Neither calculated nor measured, every value below is a machine-learned model's estimate of what the named method would find. Some random noise has been added.

Entry for Cu on Ge's site next to interstitial Au in zinc-blende SiGe (F-43m, an ordered alloy): ML-estimated hybrid DFT (HSE06) pairing energy (energy cost of separating the pair) for neutral pair from neutral constituents = 1.4 eV.
With ML-estimated hybrid DFT (HSE06), the association energy (neutral pair from neutral constituents, > 0 is attractive) for Cr on Ge's site next to Mo on Ge's site in diamond-cubic Ge (Fd-3m) is 1.80 eV.
If you need the binding energy Eb for neutral defects (energy cost of separating the pair) for a Ta interstitial next to substitutional Be in diamond-cubic germanium, ML-estimated hybrid DFT (HSE06) gives about 1.70 eV.
The ML-estimated hybrid DFT (HSE06) data give the full dissociation energy (cost of separating the cluster into a vacancy and individual dopants, all neutral) for the vacancy-centred Se3AlV cluster in Si as 8.8 eV.
